Output of a DFT surrogate (not first-principles results).

With ML-r2SCAN meta-GGA, we obtain for NiEuSb (Pnma) an interband contribution to ε$_{2}$ at 1.25 eV of 13.4.
With ML-r2SCAN meta-GGA, we obtain for ScTi5CoSi3Mo (Cmmm) an interband contribution to ε$_{2}$ at 1.25 eV of 30.3.
With ML-r2SCAN meta-GGA, we obtain for AuNi$_{11}$Co$_{7}$ (Cmcm) an interband contribution to ε$_{2}$ at 1.25 eV of 33.3.
Calculations on PbCu$_{2}$Li (Fm-3m) with ML-r2SCAN meta-GGA yield an interband contribution to ε$_{2}$ at 1.25 eV of 3.63.
Calculations on LiNi2Ir (Imm2) with ML-r2SCAN meta-GGA yield an interband contribution to ε$_{2}$ at 1.25 eV of 38.6.
With ML-r2SCAN meta-GGA, we obtain for Ga$_{2}$Ti$_{8}$SiB (P4mm) an interband contribution to ε$_{2}$ at 1.25 eV of 30.0.
With ML-r2SCAN meta-GGA, we obtain for PtPdCa$_{2}$Ge$_{4}$ (Amm2) an interband contribution to ε$_{2}$ at 1.25 eV of 16.8.
Calculations on PdIrY$_{2}$C (P4/mmm) with ML-r2SCAN meta-GGA yield an interband contribution to ε$_{2}$ at 1.25 eV of 15.7.
Calculations on Al$_{3}$HfErYSi$_{3}$ (P2$_{1}$/m) with ML-r2SCAN meta-GGA yield an interband contribution to ε$_{2}$ at 1.25 eV of 29.1.
With ML-r2SCAN meta-GGA, we obtain for Mn$_{3}$SrSi$_{2}$ (Pnma) an interband contribution to ε$_{2}$ at 1.25 eV of 19.4.
Calculations on W$_{5}$MnNb$_{4}$ (F-43m) with ML-r2SCAN meta-GGA yield an interband contribution to ε$_{2}$ at 1.25 eV of 38.3.
Calculations on Zn$_{2}$CoHf (P4mm) with ML-r2SCAN meta-GGA yield an interband contribution to ε$_{2}$ at 1.25 eV of 28.3.
With ML-r2SCAN meta-GGA, we obtain for Fe$_{2}$LaN$_{2}$ (I4/mmm) an interband contribution to ε$_{2}$ at 1.25 eV of 18.1.
Calculations on Al$_{3}$Au$_{3}$La$_{2}$ (Pmmm) with ML-r2SCAN meta-GGA yield an interband contribution to ε$_{2}$ at 1.25 eV of 31.6.
With ML-r2SCAN meta-GGA, we obtain for LaMgSb2 (Pnma) an interband contribution to ε$_{2}$ at 1.25 eV of 13.2.
Calculations on Cu$_{6}$GeSn$_{2}$ (C2/m) with ML-r2SCAN meta-GGA yield an interband contribution to ε$_{2}$ at 1.25 eV of 34.8.